Approximate values from a learned model for known or invented materials (not first-principles results)

- monoclinic scandium pyrosilicate [P2_1/c]: ML-r²SCAN and HSE06 static dielectric constant 10.0